# Predictions of a model fitted to DFT for real and hypothetical materials (not first-principles results)

Crystal & Space group & System & Method & ΔE$_f$ [eV] \\
\hline
thorium chromium silicide (ThCr$_2$Si$_2$) & I4/mmm, tetragonal & neutral vacancy on the Th sublattice, Th-rich & ML-r2SCAN meta-GGA & 4.54 \\
Sc2Ni2In & P4/mbm & neutral Ni vacancy, Ni-rich & ML-r2SCAN meta-GGA & 0.76 \\
Ta2V2GaAlN2 & P-6m2 & neutral N vacancy, N-rich & ML-r2SCAN meta-GGA & 2.84 \\
strontium beryllium zinc oxide (Sr$_8$BeZn$_3$O$_{12}$) & Pmn2$_1$, orthorhombic & neutral vacancy on the Be sublattice, Be-rich & ML-r2SCAN meta-GGA & 7.31 \\
Ta$_5$As$_2$P$_3$O$_5$ & C2, monoclinic & neutral vacancy on the O sublattice, O-rich & ML-r2SCAN meta-GGA & 5.34 \\
calcium vanadium oxide (CaVO$_3$) & C2/m, monoclinic & neutral vacancy on the vanadium sublattice, V-rich & ML-r2SCAN meta-GGA & 5.22 \\
SrSbF$_7$ & P2$_1$/m, monoclinic & neutral vacancy on the F sublattice, F-rich & ML-r2SCAN meta-GGA & 3.69 \\
Lu$_{14}$Ta$_5$Ge$_7$N$_{17}$ & C2/m, monoclinic & neutral vacancy on the N sublattice, N-rich & ML-r2SCAN meta-GGA & 2.75 \\